Machine-learning estimates, not calculations

ML-r2SCAN+rVV10 gives a film of monoclinic Ni3Sn4(001) on B1 LiF(100) (remark: this method failed a lab check: work of separation) a work of separation per unit area of 0.34 J/m2.
ML-r2SCAN+rVV10 predicts that a film of tetragonal TaAs(001) on cubic Ca(111) has a work of separation per unit area of 2.39 J/m2.
ML-r2SCAN+rVV10 predicts that a film of cubic Y2O3(110) on cubic ZnS(110) has a work of separation per unit area of 1.44 J/m2.
ML-r2SCAN+rVV10 predicts that Cmcm LaRh(001) on I4/mmm WSi2(110) has a work of separation per unit area of 2.85 J/m2.
ML-r2SCAN+rVV10 gives a film of tetragonal V3B2(100) on tetragonal Ga2Te5(121) (remark: this method failed a lab check: work of separation) a work of separation per unit area of 3.12 J/m2.
ML-r2SCAN+rVV10 predicts that P4/mbm Hf3Ge2(100) on R-3m LiRhO2(0001) (remark: this method failed a lab check: work of separation) has a work of separation per unit area of 2.58 J/m2.
ML-r2SCAN+rVV10 gives a film of face-centered cubic Pt(111) on cubic HfW2(110) a work of separation per unit area of 6.34 J/m2.
ML-r2SCAN+rVV10 gives R-3m B(11-20) on P4mm BaTiO3(110) a work of separation per unit area of 2.01 J/m2.